Compound & Method & Interfacial energy σ [J/m²] \\
\hline
MnSi on InAs(110) & ML-DFT-r2SCAN & 2.1 \\
PdSn on an InGaAs$_2$ (110) substrate & ML-DFT-r2SCAN & 0.7 \\
NbGe$_2$ on a GaSb (110) substrate & ML-DFT-r2SCAN & 1.1 \\
TiRh$_3$ on a SiGe (001) substrate & ML-DFT-r2SCAN & -0.6 \\